Machine-learning estimates, not calculations

ML-estimated r²SCAN+rVV10 predicts that orthorhombic CaH₂(001) with a hexagonal RhTe(101̄1) overlayer (remark: this method failed a lab check: work of separation) has a work of separation of 1.1 J/m². ML-estimated r²SCAN+rVV10 gives orthorhombic Sr₂Ta₂O₇(010) with a tetragonal SrWO₄(101) overlayer a work of separation of 0.8 J/m². ML-estimated r²SCAN+rVV10 predicts that I-43m Pd16S7(110) on Pnma Ru2Si(010) has a work of separation of 3.22 J/m². ML-estimated r²SCAN+rVV10 predicts that cubic HfPdSn(100) with a cubic Nb(100) overlayer (remark: this method failed a lab check: work of separation) has a work of separation of 3.03 J/m². ML-estimated r²SCAN+rVV10 predicts that Fm-3m HoTe(100) on I41/amd Zr9S2(001) has a work of separation of 1.84 J/m². ML-estimated r²SCAN+rVV10 gives P21/c SrBiO3(011) on P63/mmc MoTe2(0001) a work of separation of 0.28 J/m². ML-estimated r²SCAN+rVV10 predicts that rhombohedral NaYS₂(101̄4) with a cubic Cu₃NbS₄(100) overlayer has a work of separation of 0.92 J/m². ML-estimated r²SCAN+rVV10 gives Ta(110)/PbWO₄(001) (remark: this method failed a lab check: a work of adhesion's change between two substrates) a work of separation of 1.87 J/m². ML-estimated r²SCAN+rVV10 gives CuZn(110)/N-ended Ta₂N(1̄21̄1) (remark: this method has passed no lab check, and failed one on pairs that react) a work of separation of 2.64 J/m². ML-estimated r²SCAN+rVV10 gives monoclinic Cu₆Sn₅(001) with a cubic NdZn(100) overlayer a work of separation of 2.54 J/m². ML-estimated r²SCAN+rVV10 gives cubic ZrIr₃(110) with a cubic Pt(111) overlayer a work of separation of 4.72 J/m². ML-estimated r²SCAN+rVV10 gives orthorhombic LaRh(111) with a tetragonal MoO₂(100) overlayer a work of separation of 1.89 J/m².